Ga2PoS4 (space group I4/m), (121) surface
functional: ML-RPBE
oxygen adsorption energy calculated with the RPBE functional: 1.48 eV

Pt9Cu2Ag (space group P4/mmm), (113) surface
functional: ML-r²SCAN
*NH3 adsorption energy ΔE from r2SCAN: -1.10 eV

MgBeAl3Sn2Sb7 (100) surface (space group #14)
functional: ML-RPBE
carbon adsorption energy calculated with the RPBE functional: 3.78 eV

zirconium beryllium phosphide (Zr2BeP2) (space group #194), (10-10) face
functional: ML-RPBE
sulfur adsorption energy calculated with the RPBE functional: -2.23 eV

zirconium molybdenum carbide (ZrMoC) (space group #129), (001) face
functional: ML-r²SCAN
*HCOO adsorption energy ΔE from r2SCAN: -2.39 eV

La2Y2Si2O (010) surface (space group #7)
functional: ML-RPBE
carbon adsorption energy calculated with the RPBE functional: 2.11 eV

Ni4Rh (space group I4/m), (101) surface
functional: an ML model of the study of adsorption in HSE06+D4 (starting from r²SCAN's structures)
ΔE_ads(OH) at the HSE06-D4 level: -0.53 eV

copper disulfide (CuS2) (space group #58), (110) face
functional: ML-RPBE
nitrogen adsorption energy calculated with the RPBE functional: 1.72 eV

calcium ruthenium selenide (CaRuSe3) (space group #62), (010) face
functional: ML-RPBE
E_ads of CO (RPBE): -1.02 eV

CuIrBe2 intermetallic (space group #225), (100) face
functional: an ML model of the study of adsorption in HSE06 (starting from r²SCAN's structures)
ΔE_N* (HSE06): -0.54 eV

Ba3SiO4 (201) surface (space group #140)
functional: ML-RPBE
hydrogen adsorption energy calculated with the RPBE functional: -0.58 eV

Pd4Cu3Al (space group I4/mmm), (001) surface
functional: ML-r²SCAN
E_ad of H using r²SCAN: -0.36 eV

NbMnBe2 (space group R-3m), (01-15) surface
functional: ML-r²SCAN
E_ad of H using r²SCAN: -1.03 eV

YbAl17Co24PdO2 (001) surface (space group #107)
functional: an ML model of the study of adsorption in HSE06+D4 (starting from r²SCAN's structures)
energy change on hydrogen adsorption using the HSE06 hybrid functional with Grimme's D4 dispersion: -0.71 eV

scandium vanadium nitride (ScVN2) (space group #194), (10-10) face
functional: ML-RPBE
hydrogen adsorption energy calculated with the RPBE functional: -0.28 eV

Zn2Sn2Ga (space group Immm), (110) surface
functional: ML-RPBE
E_ads of OH (RPBE): 0.05 eV